## Au₄Sr₃Si₂ (C2/m)
ML-r2SCAN meta-GGA results
intraband plasma frequency: 3.4 eV

## PdCu4Al5 (P4/mmm)
ML-r2SCAN meta-GGA results
intraband plasma frequency: 6.1 eV